MgN2O6 (space group #205) was studied in ML-r²SCAN, where its ε_inf equals 2.34.
Within ML-HSE, CuBaO2 (space group #151) is found to have an ε_inf of 4.26.
Within ML-HSE, CaLiB3S6 (space group #9) is found to have an ε_inf of 3.94.
Within ML-r2SCAN and r2SCAN+rVV10, BeCdTe2 (space group #122) is found to have an ε_inf of 7.36.
Within ML-r²SCAN, Mg4Sc4TiMn3O16 (space group I4/mmm) is found to have a high-frequency dielectric constant ε_∞ (r2SCAN) of 4.75.
ZnSr2SiS5 (space group #61) was studied in ML-r2SCAN and r2SCAN+rVV10, where its ε_inf equals 4.74.
afwillite (Ca3Si2O6(OH)2·2H2O) was studied in ML-r²SCAN, where its ε_inf equals 2.69.
CaSr2Te3 (space group #164) was studied in ML-r2SCAN and r2SCAN+rVV10, where its ε_inf equals 5.54.